Surrogate-model predictions (not first-principles results):

Na2MnFeO4 (P4122); ML-r²SCAN+U; shear modulus μ 62 GPa
SrBa2CrO6 (P21/c), (10-1) face; ML-r²SCAN+rVV10; E_vac − E_VBM 4.91 eV
amorphous W19As23Te44S14; ML-r²SCAN with HSE06's shift (remark: a learned potential made the glass; this method failed a lab check); estimated E_Tauc 1.05 eV
Al3O3(PO4) (R3m), vacancy-mediated Al self-diffusion, ion charge: 3, path: the easiest; ML-r²SCAN on a learned potential's paths; migration energy ΔEm 1.39 eV
1L-BiOBr/Sb(0001); ML-r²SCAN+rVV10 with HSE06 band edges (remark: this method failed a lab check); Schottky barrier Φn -0.19 eV
Cr(110) on top of ZnWO4(010); ML-r²SCAN+rVV10 (remark: this method failed a lab check); W_sep 1.83 J/m2
amorphous Sn85B15 oxide; ML-r²SCAN (remark: a learned potential made the glass); static relative permittivity 13.7
CsRb2B6O10Br (Cm), (010) face; ML-r²SCAN; E_vac − E_VBM 5.88 eV
ZnCuRh4S8 (R3m); ML-r²SCAN; resistivity ρ at 300 K 212 μΩ·cm
Y3Fe14Co9SiB3 (P4/mmm); ML-r²SCAN; formation energy per atom -0.14 eV/atom
InGaAs (56.25% In)–GaAsSb (50% Sb) heterointerface (substrate: In0.375Al0.625As(001)); ML-HSE06+SOC (remark: this method failed a lab check); hole barrier from the first layer into the second layer -0.37 eV
Ga24ZrGe5O48 (P2/m), (101) surface; ML-r²SCAN; E_vac − E_VBM 8.10 eV
interface between Ti3AlC2 and Si(100); ML-r²SCAN; interfacial energy -0.58 J/m2
film of hexagonal MgTe(11-20) on rhombohedral InBO3(10-14); ML-r²SCAN+rVV10 (remark: this method failed a lab check); W_sep 0.90 J/m2
F-43m CuBr(110) on Ia-3 Y2O3(110); ML-r²SCAN+rVV10 with HSE06 band edges; hole barrier from the film into the substrate 2.41 eV
1L-Bi2Se3/Ta(110); ML-r²SCAN+rVV10; Wad (unrelaxed) 5.49 J/m2
hexagonal BN(0001) on a zinc-blende BeTe(110) substrate; ML-r²SCAN+rVV10 with HSE06 band edges; hole barrier from the film into the substrate -1.28 eV
interface between TaB2 and GaN(000-1); ML-r²SCAN with HSE06 band edges (remark: this method failed a lab check); Schottky barrier Φn 0.92 eV
Hf6InPt2C3 (C2), (30-1) face; ML-RPBE; H adsorption energy (RPBE) -0.77 eV
MgCl2·6H2O (P321); ML-r²SCAN and r²SCAN+rVV10; high-frequency dielectric constant 2.34
Zn2Ga8Al3 (Cmmm); ML-r²SCAN; formation energy per atom 0.12 eV/atom
Ir3B2 (P4/mbm); ML-r²SCAN (remark: without LO-TO splitting); highest phonon wavenumber at q = 0 (without LO–TO splitting) 627 cm⁻¹
Ti6MgRh2 (P-62m); ML-r²SCAN; estimated electronic band gap 0.00 eV
β-(Al0.375Ga0.625)2O3–β-Al0.75In0.5Ga0.75O3 heterointerface (substrate: β-Al0.5Ga1.5O3(001)); an ML model of a dielectric-dependent hybrid+SOC (remark: this method failed a lab check); hole barrier from the first layer into the second layer -0.25 eV